Approximate values from a learned model for known or invented materials:

crystal & method & remark & n-SBH [eV] \\
\hline
TiRe–CdS (0001) interface & ML-r2SCAN with HSE06 band edges & this method failed a lab check & -0.26 \\
GdSi$_2$–ZnS (110) interface & ML-r2SCAN with HSE06 band edges & this method failed a lab check; 4f levels left out & 1.27 \\
YPt$_3$–GaAs (110) interface & ML-r2SCAN with HSE06 band edges & this method failed a lab check & 0.68 \\
VSb$_2$–CdS (0001) interface & ML-r2SCAN with HSE06 band edges & this method failed a lab check & 0.22 \\